Properties predicted by machine learning for known or invented materials

| compound | space group | case | theory | remark | result |
|---|---|---|---|---|---|
| Al$_{44}$P$_{20}$Zr$_{36}$ metallic glass | - | - | ML-r2SCAN meta-GGA | a learned potential made the glass | formation energy per atom (E$_{form}$) -0.61 eV atom⁻¹ |
| Mn3 Pt2 Y1 | C2/m | (11$\bar{3}$) slab | ML-r2SCAN meta-GGA | - | E$_{ad}$ of S using r²SCAN -2.58 eV |
| amorphous Sb33As19Se48 | - | - | ML-HSE06 hybrid DFT | a learned potential made the glass | predicted band gap excluding tail states 1.75 eV |
| crystalline W3Nb on amorphous SiO2 | - | - | ML-r2SCAN meta-GGA | a learned potential made the glass; this method failed a lab check | gate electrode EWF 4.18 eV |